formula  method  density [g/cm³]
amorphous As10S90  an ML model of a learned potential  2.2